Values estimated by a neural network for possibly hypothetical materials (not first-principles results)

[ML-r2SCAN] hexagonal Hf₄Si₂SbN [P6₃/mmc]: resistivity at 300 K = 39.9 μΩ cm
[ML-r2SCAN] IrRh on top of a-HfO₂ (remark: a learned potential made the glass; this method failed a lab check): effective work function = 4.75 eV
[ML-HSE06] a-Ge–Si–As–Te (13 at.% Ge, 28 at.% Si, 14 at.% As and 45 at.% Te) (remark: a learned potential made the glass): estimated gap without tail states = 1.56 eV
[ML-r2SCAN+rVV10] amorphous Si61Ti39 oxide (remark: a learned potential made the glass): density = 2.68 g/cm³
[ML-HSE06] RaBa(O2)2 [P21/m]: estimated band gap = 4.32 eV
[an ML model of the study of adsorption in HSE06 (starting from r2SCAN+rVV10's structures)] orthorhombic NiPt(CN)₄(001) [Cmcm]: adsorption energy of CO by HSE06 = -0.20 eV
[ML-r2SCAN] hexagonal MnPdSi (manganese palladium silicide) [P6̄2m], Mn–Pd antisite pair, charge: 0: energy to exchange two nearby atoms = 0.51 eV
[ML-r2SCAN] PdBi₂–H-terminated diamond (100) interface: interface energy = 0.82 J/m²